Approximate values: calculated results with some random noise added.

We report the approximate r2SCAN lowest energy found relative to the nearest pair (charge +1, 4.71 Å apart) for Bi on a lattice site paired with Sn on a lattice site in diamond-cubic Ge (Fd-3m, #227) as about -0.08 eV.
The short answer is that the approximate HSE06 energy relative to the main interface site (in place of Si, in the interior of Si0.75Ge0.25) for substitutional Tl on Ge or Si sites at the Si/Si0.75Ge0.25(001) heterointerface (incorporated dose: 1.66x10^14 at/cm2) (remark: the alloy is an ordered stand-in) is -0.04 eV.
The binding energy (positive if they attract) (between neutral defects) for a Ga substitutional on Al paired with a vacancy on the O sublattice in theta-Al2O3, according to approximate HSE06, is about 0.8 eV.
Within the approximate HSE06 approximation, the metastable transition level above valence band (0/-1) for the H interstitial paired with an O interstitial in InGaZnO4 (P2/m, #10, atomically ordered alloy) takes the value 1.56 eV.
Method: approximate HSE06; property: binding energy (positive if they attract) (between neutral defects); structure: an Al substitutional on In paired with a Mo substitutional on In in bixbyite In2O3 (Ia-3, #206); value: about -0.33 eV.
The segregation energy per defect for a Σ7(123) grain boundary in Mo with P in hole 1 and Cl for its roomy atom, according to approximate r2SCAN, is about -2.17 eV.
Question: For a vacancy on the Al sublattice in rhombohedral LaAlO3, what is the transition level above valence band (0/-3) in approximate HSE06? Answer: about 0.70 eV.
For interfacial As-site Bi in the Al0.25Ga0.75As/GaAs(001) heterostructure (incorporated dose: 1.56x10^14 at/cm2), approximate HSE06 gives the segregation energy (from the interior of GaAs) as about 0.03 eV.
This section concerns an As substitutional on N paired with a Li substitutional on Ga in wurtzite GaN (remark: As_N–Li_Ga can rearrange into a lower defect), whose binding energy (positive if they attract) (between neutral defects) in approximate HSE06 is 1.8 eV.
[approximate r2SCAN] The segregation energy at the deepest site for Sn dissolved in Ag at 500 K is about -0.39 eV.
In this work, the shift of the electron barrier for the S dopant occupying void site 2, surrounded by 1 Ti and 4 Si atoms, in the film of amorphous-Ti0.50Si0.50-on-Si contact sample 1 at the approximate HSE06 + SOC level is 0.10 eV.
We consider interstitial H at the In0.5Al0.5P/In0.5Ga0.5P(001) interface (incorporated dose: 1.55x10^14 at/cm2), for which the approximate HSE06 shift of the band offsets (In0.5Al0.5P less In0.5Ga0.5P) is about 0.0 eV.
